Surrogate-model predictions

crystal & symmetry & case & theory & remark & result \\
\hline
diamond cubic elemental silicon & - & interstitial vanadium atom complexed with an interstitial Cu atom & estimated HSE06 & shallow levels aren't counted & charge-state transition level (+1/0) referenced to the VBM 0.69 eV \\
wurtzite AlN & - & substitutional O on the N site in the first coordination shell of one Ni atom in an interstitial position & estimated HSE06 & - & binding energy (positive if they attract) (between neutral defects) 1.05 eV \\
zinc-blende InP & - & substitutional C on the P sublattice next to substitutional F on the P sublattice & ML-estimated HSE06 & shallow levels aren't counted & 0/-1 transition level relative to the CBM (downward) 0.13 eV \\
θ-Al2O3 & C2/m & complex of In replacing an Al atom and Sb in place of one Al atom & ML-predicted HSE06 & - & complex binding energy with E_F at the valence band's top -0.04 eV \\